Q: What does ML-DFT (r2SCAN) give for trigonal RbIrCdH₆ (P312, No. 149)?
A: The electron effective mass is 0.8 electron masses.

Q: What does ML-DFT (r2SCAN) give for triclinic Li₆Hf₃Ti₃N₁₀ (P-1, No. 2)?
A: The electronic permittivity by r2SCAN is 8.

Task: estimate the ML-DFT (r2SCAN) result for triclinic TbCrTeO₆ (P-1, No. 2).
Answer: static dielectric constant 13

Q: What does ML-r2SCAN+rVV10 with HSE06 band edges give for orthorhombic Ag₃PSe₄(110)/tetragonal Sr₂ZnN₂(110), fit 3?
A: The valence offset (film less substrate) is -0.3 eV.

Q: What does ML-r2SCAN+rVV10 give for tetragonal LaTiRh (P4/nmm, No. 129)?
A: The bulk modulus is 86 GPa.

Task: estimate the ML-DFT (r2SCAN) result for orthorhombic NiRu₃P₂ (Pmc2₁, No. 26).
Answer: plasma frequency 2.3 eV

Task: estimate the ML-r2SCAN+rVV10 result for ReOBr4 (I4/m).
Answer: bulk modulus 21 GPa

Q: What does ML-DFT (r2SCAN) give for Ca₃Bi/amorphous HfO₂ (remark: a learned potential made the glass)?
A: The unrelaxed work of separation is 2.7 J/m².

Task: estimate the ML-hybrid DFT (HSE06) result for the point defect Al_Sc in triclinic Au₃ScO₆ (P-1, No. 2) (remark: further charges may be stable).
Answer: transition level above valence band (+1/0) 0.2 eV

Q: What does ML-r2SCAN+rVV10 give for orthorhombic Sr₄Ru (Ibam, No. 72)?
A: The formation energy is 0.1 eV per atom.

Task: estimate the ML-hybrid DFT (HSE06) result for the point defect Al_P in monoclinic Ca₃Al₂P₄ (C2/c, No. 15) (remark: further charges may be stable).
Answer: transition level above valence band (0/-1) 1.0 eV

Q: What does ML-RPBE give for the tetragonal NbZn₅C₂N₂(001) surface (I-4m2, No. 119)?
A: The adsorption energy of H by RPBE is -0.2 eV.

Task: estimate the ML-r2SCAN+rVV10 result for amorphous Sn57Hf41In2 oxide (remark: a learned potential made the glass).
Answer: density 7.7 g/cm³

Task: estimate the ML-DFT (r2SCAN) result for tetragonal Mn₄Pd₉In₃ (I4/mmm, No. 139).
Answer: plasma frequency 4.3 eV

Task: estimate the ML-DFT (LDA) result for the orthorhombic SrMgAuZn₂(100) surface (Imm2, No. 44).
Answer: work function 3.7 eV

Task: estimate the ML-DFT (r2SCAN) result for the hexagonal Ti₃C₂As(10-10) surface (P6₃/mmc, No. 194).
Answer: work function 4.4 eV